{"compound": "Ca8B5N10I", "space_group": "Imma", "system": "B vacancy", "method": "ML-HSE06 hybrid DFT", "remark": "further charges may be stable", "trap level Et − Ev (0/-1) [eV]": 2.89}
{"compound": "Tl₂Zn₃Te₄", "space_group": "Ibam, #72", "system": "Zn vacancy defect (v(Zn))", "method": "ML-DD-RSH-CAM", "remark": "further charges may be stable", "trap level Et − Ev (0/-1) [eV]": 0.09}
{"compound": "CaSiP₂", "space_group": "I4̄2d, #122", "system": "P self-interstitial (Pᵢ)", "method": "ML-r²SCAN with HSE06 band edges", "remark": "further charges may be stable", "trap level Et − Ev (0/-1) [eV]": 0.93}
{"compound": "LiTaIrGa", "space_group": "F4̄3m, #216", "system": "Sn-for-Li substitution (Sn(Li))", "method": "ML-HSE06 hybrid DFT", "remark": "further charges may be stable", "trap level Et − Ev (0/-1) [eV]": 1.50}
{"compound": "BaB₂Se₆", "space_group": "Cmce, #64", "system": "Ba-on-Se antisite (Ba(Se))", "method": "ML-r²SCAN with HSE06 band edges", "remark": "further charges may be stable", "trap level Et − Ev (0/-1) [eV]": 1.71}
{"compound": "CsAuSnTe₃", "space_group": "C2/m, #12", "system": "Co-for-Sn substitution (Co(Sn))", "method": "ML-r²SCAN with HSE06 band edges", "remark": "further charges may be stable", "trap level Et − Ev (0/-1) [eV]": 0.43}
{"compound": "K4ThMo4O16", "space_group": "Pc", "system": "Y on Th's site", "method": "ML-r²SCAN with HSE06 band edges", "remark": "further charges may be stable", "trap level Et − Ev (0/-1) [eV]": 1.43}
{"compound": "C", "space_group": "Fd3̄m, #227", "system": "single vacancy (v(C))", "method": "ML-r²SCAN with HSE06 band edges", "remark": "further charges may be stable", "trap level Et − Ev (0/-1) [eV]": 2.41}
{"compound": "SrCaZr₂O₆", "space_group": "P1, #1", "system": "Ni-for-Ca substitution (Ni(Ca))", "method": "ML-r²SCAN with HSE06 band edges", "remark": "further charges may be stable", "trap level Et − Ev (0/-1) [eV]": 4.31}
{"compound": "Cd₃₅Ge₃Se₈S₃₃", "space_group": "P2₁/c, #14", "system": "As-for-Se substitution (As(Se))", "method": "ML-r²SCAN+rVV10 with HSE06 band edges", "remark": "further charges may be stable", "trap level Et − Ev (0/-1) [eV]": 0.82}
{"compound": "LiBa2ReN4", "space_group": "P21/m", "system": "Zr on Re's site", "method": "ML-r²SCAN with HSE06 band edges", "remark": "further charges may be stable", "trap level Et − Ev (0/-1) [eV]": 1.05}
{"compound": "Cu₂InBSe₄", "space_group": "I4̄, #82", "system": "Ga-for-In substitution (Ga(In))", "method": "ML-DD-RSH-CAM", "remark": "further charges may be stable", "trap level Et − Ev (0/-1) [eV]": 2.10}